# Approximate values from a learned model for possibly hypothetical materials (not calculations)

- Ga<sub>0.875</sub>In<sub>0.125</sub>N/Ga<sub>0.5</sub>Al<sub>0.5</sub>N (substrate: In<sub>0.125</sub>Ga<sub>0.875</sub>N(0001)): ML-HSE06 + SOC (remark: this method failed a lab check) conduction band offset ΔE<sub>c</sub> (positive if lower in In<sub>0.125</sub>Ga<sub>0.875</sub>N) 0.86 eV
- ZnTe<sub>0.75</sub>S<sub>0.25</sub>/AlP (substrate: GaAs(001)): ML-HSE06 + SOC (remark: this method failed a lab check) conduction band offset ΔE<sub>c</sub> (positive if lower in ZnS<sub>0.25</sub>Te<sub>0.75</sub>) -0.70 eV
- In<sub>0.125</sub>Al<sub>0.8125</sub>Ga<sub>0.0625</sub>N/Ga<sub>0.625</sub>Al<sub>0.375</sub>N (substrate: ZnO(0001)): ML-HSE06 + SOC (remark: this method failed a lab check) conduction band offset ΔE<sub>c</sub> (positive if lower in In<sub>0.125</sub>Al<sub>0.8125</sub>Ga<sub>0.0625</sub>N) -0.18 eV
- Hg<sub>0.4375</sub>Zn<sub>0.5625</sub>S<sub>0.625</sub>Se<sub>0.0625</sub>Te<sub>0.3125</sub>/GaSb<sub>0.125</sub>As<sub>0.875</sub> (substrate: GaAs(001)): ML-HSE06 + SOC (remark: this method failed a lab check) conduction band offset ΔE<sub>c</sub> (positive if lower in Hg<sub>0.4375</sub>Zn<sub>0.5625</sub>S<sub>0.625</sub>Se<sub>0.0625</sub>Te<sub>0.3125</sub>) 0.53 eV
- In<sub>0.9375</sub>Ga<sub>0.0625</sub>As<sub>0.6875</sub>P<sub>0.3125</sub>/InP (substrate: InP(001)): ML-HSE06 + SOC (remark: this method failed a lab check) conduction band offset ΔE<sub>c</sub> (positive if lower in In<sub>0.9375</sub>Ga<sub>0.0625</sub>As<sub>0.6875</sub>P<sub>0.3125</sub>) 0.33 eV
- InSb<sub>0.0625</sub>As<sub>0.9375</sub>/In<sub>0.5625</sub>Al<sub>0.4375</sub>As<sub>0.5</sub>Sb<sub>0.5</sub> (substrate: AlAs<sub>0.3125</sub>Sb<sub>0.6875</sub>(001)): ML-HSE06 + SOC (remark: this method failed a lab check) conduction band offset ΔE<sub>c</sub> (positive if lower in InAs<sub>0.9375</sub>Sb<sub>0.0625</sub>) 0.85 eV
- Ge/GaP<sub>0.25</sub>As<sub>0.75</sub> (substrate: GaAs(001)): ML-HSE06 + SOC (remark: this method failed a lab check) conduction band offset ΔE<sub>c</sub> (positive if lower in Ge) 0.14 eV
- GaAs/InP<sub>0.75</sub>As<sub>0.25</sub> (substrate: In<sub>0.8125</sub>Ga<sub>0.1875</sub>P(001)): ML-HSE06 + SOC (remark: this method failed a lab check) conduction band offset ΔE<sub>c</sub> (positive if lower in GaAs) -0.11 eV